Machine-learning estimates, not calculations

Crystal	Method	Remark	Work of separation per unit area [J/m2]
MoS2(0001) [P63/mmc] with a RhSi(111) [P213] overlayer	surrogate r²SCAN+rVV10	this method failed a lab check: work of separation	1.27
LaOF(101) [P4/nmm] with a Mg3Sb2(0001) [P-3m1] overlayer	surrogate r²SCAN+rVV10	-	1.01
Ti3InN(111) [Pm-3m] with an YAg(111) [Pm-3m] overlayer	surrogate r²SCAN+rVV10	-	2.51
Rh2S3(010) [Pbcn] with an YF3(010) [Pnma] overlayer	surrogate r²SCAN+rVV10	-	0.37